Estimated by a model fitted to DFT

Within surrogate r2SCAN+rVV10, Pnma SRO(100) on top of Pm$\bar{3}$m BaNbO$_3$(110) is found to have a W$_{sep}$ of 3.96 J m⁻². I41/amd ScPO4(110) on C2/c CaGa4O7(100) was studied in surrogate r2SCAN+rVV10, where its W$_{sep}$ equals 1.13 J m⁻². Within surrogate r2SCAN+rVV10, strontium(001)/lithium phosphate (110) (lithiophosphate type) (remark: this method failed a lab check: a work of adhesion's change between two substrates) is found to have a W$_{sep}$ of 0.51 J m⁻². Within surrogate r2SCAN+rVV10, Fm$\bar{3}$m rhodium(111) on top of Fm$\bar{3}$m Co$_2$MnGe(110) is found to have a W$_{sep}$ of 4.67 J m⁻². Within surrogate r2SCAN+rVV10, P2$_1$3 ruthenium monosilicide (100) on top of Fm$\bar{3}$m calcium fluoride (111) is found to have a W$_{sep}$ of 0.55 J m⁻². Within surrogate r2SCAN+rVV10, C2/m titanium monoxide (201) on top of Pmc2$_1$ AlInN$_2$(110) [wurtzite (10-10)] (remark: this method failed a lab check: work of separation) is found to have a W$_{sep}$ of 2.41 J m⁻². Within surrogate r2SCAN+rVV10, P4/mmm iron platinum (001) on top of R$\bar{3}$c gallium oxide (01$\bar{1}$2) (remark: this method failed a lab check: work of separation) is found to have a W$_{sep}$ of 2.3 J m⁻². Within surrogate r2SCAN+rVV10, I4/mmm Ba$_2$ZrO$_4$(001) on top of P4$_2$/mnm magnesium tantalate (100) is found to have a W$_{sep}$ of 0.48 J m⁻². P6$_3$/mmc zinc(0001) on top of P$\bar{3}$1m barium antimonate (10$\bar{1}$2) was studied in surrogate r2SCAN+rVV10 (remark: this method failed a lab check: work of separation), where its W$_{sep}$ equals 1.25 J m⁻². Cmcm sodium tetrafluoroaluminate (010) on top of R$\bar{3}$m RbLaO$_2$(10$\bar{1}$4) was studied in surrogate r2SCAN+rVV10, where its W$_{sep}$ equals 0.57 J m⁻². P63/mmc Hf(10-11) on Im-3m Mo(111) was studied in surrogate r2SCAN+rVV10, where its W$_{sep}$ equals 4.31 J m⁻². Im-3m W(110) on Pnma Pt3Ge2(100) was studied in surrogate r2SCAN+rVV10, where its W$_{sep}$ equals 4.24 J m⁻². Within surrogate r2SCAN+rVV10, P6$_3$/mmc hafnium(0001) on top of I4$_1$/amd tin(100) is found to have a W$_{sep}$ of 2.89 J m⁻². Pmmn Cu$_3$Al(021) on top of P$\bar{3}$m1 Ge$_2$As$_2$Te$_5$(0001) was studied in surrogate r2SCAN+rVV10 (remark: this method failed a lab check: work of separation), where its W$_{sep}$ equals 0.99 J m⁻². Within surrogate r2SCAN+rVV10, Fm$\bar{3}$m copper(100) on top of Pm$\bar{3}$m cesium lead chloride (100) (remark: this method failed a lab check: work of separation) is found to have a W$_{sep}$ of 0.66 J m⁻². P$\bar{6}$m2 LiPd(10$\bar{1}$1) on top of Pnnm Pd$_2$B(010) was studied in surrogate r2SCAN+rVV10, where its W$_{sep}$ equals 2.66 J m⁻². Within surrogate r2SCAN+rVV10, Fd$\bar{3}$m HfMo$_2$(110) on top of Pnma germanium monosulfide (001) (remark: this method failed a lab check: work of separation) is found to have a W$_{sep}$ of 3.47 J m⁻². Within surrogate r2SCAN+rVV10, Fm$\bar{3}$m lanthanum monosulfide (100) on top of P4$_2$/m palladium sulfide (001) (remark: this method failed a lab check: work of separation) is found to have a W$_{sep}$ of 2.4 J m⁻². Within surrogate r2SCAN+rVV10, Pm$\bar{3}$m TaIr$_3$(110) on top of P6$_3$/mmc manganese arsenide (10$\bar{1}$0) is found to have a W$_{sep}$ of 3.75 J m⁻². Pm-3m RuAl(100) on Cmcm Pd3Te2(110) was studied in surrogate r2SCAN+rVV10, where its W$_{sep}$ equals 3.53 J m⁻². I$\bar{4}$2d zinc germanium arsenide (110) on top of Fm$\bar{3}$m magnesium stannide (110) was studied in surrogate r2SCAN+rVV10, where its W$_{sep}$ equals 1.11 J m⁻². F-43m ScNiSb(110) on F-43m HfPdSn(110) was studied in surrogate r2SCAN+rVV10, where its W$_{sep}$ equals 3.76 J m⁻². P6/mmm ThIr$_5$(0001) on top of Pm$\bar{3}$m PrMg(100) was studied in surrogate r2SCAN+rVV10, where its W$_{sep}$ equals 4.72 J m⁻². Cmcm hafnium pentatelluride (010) on top of P$\bar{3}$m1 CaZn$_2$P$_2$(0001) was studied in surrogate r2SCAN+rVV10 (remark: this method failed a lab check: work of separation), where its W$_{sep}$ equals 0.3 J m⁻². Within surrogate r2SCAN+rVV10, palladium(001)/Al$_2$SiO$_5$(001) (andalusite type) (remark: this method failed a lab check: a work of adhesion's change between two substrates) is found to have a W$_{sep}$ of 1.02 J m⁻². P6$_3$mc zinc sulfide (10$\bar{1}$0) on top of Pmn2$_1$ Cu$_2$CdSiS$_4$(010) was studied in surrogate r2SCAN+rVV10, where its W$_{sep}$ equals 0.56 J m⁻². Within surrogate r2SCAN+rVV10, F$\bar{4}$3m TmNiSb(100) on top of Pa$\bar{3}$ ruthenium ditelluride (100) is found to have a W$_{sep}$ of 1.77 J m⁻². Within surrogate r2SCAN+rVV10, Fm$\bar{3}$m copper(111) on top of P6$_3$/mmc sodium phosphide (0001) (remark: this method failed a lab check: work of separation) is found to have a W$_{sep}$ of 1.02 J m⁻². Within surrogate r2SCAN+rVV10, lanthanum(001)/lanthanum scandate (010) (orthorhombic perovskite type) (remark: this method failed a lab check: a work of adhesion's change between two substrates) is found to have a W$_{sep}$ of 2.07 J m⁻². Within surrogate r2SCAN+rVV10, Fm$\bar{3}$m gold(111) on top of F$\bar{4}$3m cadmium selenide (111)A (remark: this method failed a lab check: work of separation) is found to have a W$_{sep}$ of 1.1 J m⁻². Within surrogate r2SCAN+rVV10, Pm-3m LaMg(111) on I-42d SiO2(100) (remark: this method failed a lab check: work of separation) is found to have a W$_{sep}$ of 2.8 J m⁻². Within surrogate r2SCAN+rVV10, Pm-3m ThTe(100) on Pm-3m ScPt3(100) is found to have a W$_{sep}$ of 5.7 J m⁻².